Within ML-r2SCAN+rVV10, Pt(110)/monolayer WSe2 is found to have a rigid work of separation of 1.38 J/m^2.
monolayer MoSe2 on CoSi2(110) was studied in ML-r2SCAN+rVV10, where its rigid work of separation equals 0.66 J/m^2.
Within ML-r2SCAN+rVV10, Ta2Se/monolayer MoSi2N4 is found to have a rigid work of separation of 0.34 J/m^2.
Sb(0001)/monolayer MoSSe (S side down) was studied in ML-r2SCAN+rVV10, where its rigid work of separation equals 0.26 J/m^2.
Within ML-r2SCAN+rVV10, monolayer PtTe2 on Pt(111) is found to have a rigid work of separation of 1.79 J/m^2.
Within ML-r2SCAN+rVV10, Au(100)/monolayer PbI2 is found to have a rigid work of separation of 0.44 J/m^2.
monolayer MoSi2N4 on NbC(100) was studied in ML-r2SCAN+rVV10, where its rigid work of separation equals 0.46 J/m^2.
Within ML-r2SCAN+rVV10, Zn(10-10)/monolayer SnSe2 is found to have a rigid work of separation of 0.64 J/m^2.
Within ML-r2SCAN+rVV10, Pt(111)/monolayer WSe2 is found to have a rigid work of separation of 0.94 J/m^2.
VS2/monolayer PbI2 was studied in ML-r2SCAN+rVV10, where its rigid work of separation equals 0.21 J/m^2.
monolayer HfSe2 on AuIn2(111) was studied in ML-r2SCAN+rVV10, where its rigid work of separation equals 0.48 J/m^2.
Within ML-r2SCAN+rVV10, HfSiS/monolayer PtSe2 is found to have a rigid work of separation of 0.30 J/m^2.
Ag(100)/monolayer GaS was studied in ML-r2SCAN+rVV10, where its rigid work of separation equals 0.47 J/m^2.
VN(100)/monolayer SnS was studied in ML-r2SCAN+rVV10, where its rigid work of separation equals 0.66 J/m^2.
monolayer GeS on AuAl2(111) was studied in ML-r2SCAN+rVV10, where its rigid work of separation equals 1.24 J/m^2.
Ni(100)/monolayer MoSe2 was studied in ML-r2SCAN+rVV10, where its rigid work of separation equals 1.44 J/m^2.
Within ML-r2SCAN+rVV10, V(110)/monolayer HfS2 is found to have a rigid work of separation of 2.86 J/m^2.
Within ML-r2SCAN+rVV10, Rh(111)/monolayer PtS2 is found to have a rigid work of separation of 2.00 J/m^2.
1T-TaSe2/monolayer GeS was studied in ML-r2SCAN+rVV10, where its rigid work of separation equals 0.32 J/m^2.
PdBi2/monolayer MoSi2N4 was studied in ML-r2SCAN+rVV10, where its rigid work of separation equals 0.31 J/m^2.
Rh(100)/monolayer α-In2Se3 (tetrahedral In down) was studied in ML-r2SCAN+rVV10, where its rigid work of separation equals 3.16 J/m^2.
monolayer ZrNCl on Zn(10-10) was studied in ML-r2SCAN+rVV10, where its rigid work of separation equals 0.29 J/m^2.
monolayer InSe on NiTe2 was studied in ML-r2SCAN+rVV10, where its rigid work of separation equals 0.27 J/m^2.
ZrN(100)/monolayer HfS2 was studied in ML-r2SCAN+rVV10, where its rigid work of separation equals 1.74 J/m^2.
graphite/monolayer WSSe (Se side down) was studied in ML-r2SCAN+rVV10, where its rigid work of separation equals 0.33 J/m^2.
monolayer α-In2Se3 (tetrahedral In down) on Co(10-10) was studied in ML-r2SCAN+rVV10, where its rigid work of separation equals 3.02 J/m^2.
Ti3C2Cl2/monolayer HfS2 was studied in ML-r2SCAN+rVV10, where its rigid work of separation equals 0.24 J/m^2.
Within ML-r2SCAN+rVV10, TaC(100)/monolayer WSSe (Se side down) is found to have a rigid work of separation of 0.54 J/m^2.
Within ML-r2SCAN+rVV10, Pt3Sn(111)/monolayer SnSe2 is found to have a rigid work of separation of 1.50 J/m^2.
monolayer PtS2 on Sc(0001) was studied in ML-r2SCAN+rVV10, where its rigid work of separation equals 5.45 J/m^2.
Within ML-r2SCAN+rVV10, As(01-12)/monolayer Bi2Se3 is found to have a rigid work of separation of 0.33 J/m^2.
ZrSiTe/monolayer BiOCl was studied in ML-r2SCAN+rVV10, where its rigid work of separation equals 0.20 J/m^2.